At the ML-r2SCAN meta-GGA level, VMo2B4 (Immm) shows a crystallographic density D$_x$ of 7.37 g cm⁻³. At the ML-r2SCAN+rVV10 level, LaInI4 (C2/m) shows a predicted smallest direct band-gap energy E$_g$,dir of 1.56 eV. According to ML-r2SCAN meta-GGA, rhombohedral In$_2$SCl$_4$ (R$\bar{3}$m) (calculated at 300 K) has a lattice thermal conductivity κ$_L$ of 1.66 W/m·K. At the ML-r2SCAN+rVV10 level, Au(111) on CaMoO4(001) (scheelite structure) (remark: this method failed a lab check) shows a wetting angle of 130 deg. According to ML-r2SCAN+rVV10, cubic Cs$_2$NaIrBr$_6$ (Fm$\bar{3}$m) has a cohesive energy with SOC of 3.12 eV atom⁻¹. According to ML-r2SCAN + SOC, monoclinic LiAlB$_2$O$_5$ (C2/c) has a CB spin-splitting coefficient α of 0.0000 eV Å. At the ML-r2SCAN+rVV10 level, In4SbTe3 (I4/mmm) shows a stiffness matrix element C$_{12}$ of 31 GPa. At the ML-DFT (PBEsol) level, cubic Am$_3$O$_4$ (Fd$\bar{3}$m) shows an average volume per atom of 15.6 Å³ per atom. According to ML-r2SCAN meta-GGA, tetragonal Ba$_6$Mn$_{10}$Ge$_3$Pt$_{16}$ (P$\bar{4}$m2) has a smallest principal Drude plasma energy ħω_p of 1.15 eV. According to ML-r2SCAN meta-GGA, cubic RhCuZnAl (F$\bar{4}$3m) has an average volume per atom of 12.9 Å³ per atom. At the ML-r2SCAN with HSE06 band edges level, Fe on the Mo site in orthorhombic Al$_2$Mo$_3$O$_{12}$ (Pbcn) (Δμ at the growth limit of lowest defect ΔH$_f$) (remark: further charges may be stable) shows a formation energy at the VBM for charge state -1 of 6.54 eV. At the ML-r2SCAN+rVV10 and HSE06 level, monoclinic TiGe$_6$N$_2$H$_4$I$_2$ (P2$_1$) shows a highest infrared-active longitudinal optical mode frequency of 2666 cm-1. At the ML-r2SCAN meta-GGA level, BaAl2O4 (R-3c) shows a predicted ∂E$_g$/∂(ln V) of -4.22 eV. At the ML-r2SCAN+U level, cupromolybdite (Cu$_3$Mo$_2$O$_9$) shows an E(lowest non-FM order) − E(FM) of -10 meV per magnetic atom. At the ML-r2SCAN meta-GGA level, tetragonal NbRhPdCu (P4/mmm) shows an imaginary dielectric function ε$_2$ (interband only) at 1.5 eV of 34.5. According to ML-r2SCAN meta-GGA, LaPd2Cu3 (Cmmm) has a ΔE$_f$ with SOC of -0.46 eV atom⁻¹. At the ML-r2SCAN+U level, tetragonal NiMg$_{30}$CoO$_{32}$ (P4/mmm) shows a magnetisation μ$_{0M}$ of 0.050 T. According to ML-r2SCAN meta-GGA, monoclinic Ti$_3$Pd$_2$Cu$_2$As$_4$ (Pm) has a N(E$_F$) of 0.500 per eV per atom. At the ML-r2SCAN + SOC level, orthorhombic NH$_4$Ga$_3$H$_8$ (Cmcm) shows a CB spin-splitting coefficient α of 0.0000 eV Å. At the ML-r2SCAN meta-GGA level, Gd2NiO4 (P63/mmc) shows a maximum magnetic moment on an individual atom of 7.0 μB. At the ML-HSEsol level, tetragonal BiGa$_{15}$Te$_8$Se$_{32}$ (I$\bar{4}$) shows a predicted band-gap energy (incl. SOC) of 1.72 eV. According to ML-r2SCAN meta-GGA, hexagonal Y$_4$Zn$_2$CuNi$_2$Ir (P6$_3$mc) has an E(lowest non-FM order) − E(FM) of 1 meV per magnetic atom. At the ML-r2SCAN meta-GGA level, orthorhombic Mn$_2$Ir$_2$Zn (Immm) shows a K/μ of 2.26. According to ML-r2SCAN meta-GGA, rhombohedral Sr$_2$V$_3$TiS$_8$ (R$\bar{3}$m) has a logarithmic volume derivative of the magnetic moment of 0.25. According to ML-r2SCAN meta-GGA, tetragonal ScRuIrP$_2$ (I$\bar{4}$m2) has a reflectance (λ = 550 nm) of 47.9 %. According to ML-r2SCAN meta-GGA, cubic Ba$_3$Sr$_3$VSn$_2$ (P4$_3$32) has an imaginary dielectric function ε$_2$ (interband only) at 1 eV of 15.1. According to ML-r2SCAN+rVV10, rhombohedral SiSbBi$_2$ (R3m) has a vibrational contribution to the free energy at 50 K of 20.3 meV atom⁻¹. According to ML-r2SCAN shifted to the HSE06 gap, CsKNaTb2H9 (Pmm2) has an Abbe value of 18.2. At the ML-r2SCAN meta-GGA level, Ba6AlZn (I4/mmm) shows an average volume per atom of 48.7 Å³ per atom. According to ML-r2SCAN+rVV10, SrMg$_2$As$_2$ (10$\bar{1}$1) on top of tetraindium triselenide (010) has an interfacial dipole shift of -0.93 eV. At the ML-r2SCAN meta-GGA level, orthorhombic SmRhGe (Pnma) shows a stiffness matrix element C$_{66}$ of 53.0 GPa. At the ML-r2SCAN meta-GGA level, trigonal Hf$_6$TiAlZn$_{24}$ (P$\bar{3}$m1) shows an absorption cross section per unit volume of a small sphere in water from 700 to 1350 nm of 4.80 μm²/μm³.